Surrogate-model predictions

[surrogate r²SCAN+rVV10] C15 YRh2(111) covered by hexagonal MgB2(0001): work of separation (WoS) = 5.19 J m⁻²